Machine-learning estimates, not calculations

| crystal | symmetry | system | theory | migration barrier [eV] |
|---|---|---|---|---|
| In2O3 | Ia-3 | C migration by the vacancy mechanism, bixbyite, on O's site, paired with a vacancy of O, charge +2 | ML-HSE06 | 1.83 |